ML estimates for real and hypothetical materials.

[ML-r2SCAN+rVV10] 52SnO₂-32SiO₂-16ZnO glass (mol%) (remark: a learned potential made the glass): dens. = 5.00 g/cc
[ML-HSE06] RhSbAs in P2₁/c, Si incorporated on the As sublattice (SiAs) (remark: further charges may be stable): acceptor level (0/-1) above Ev = 0.00 eV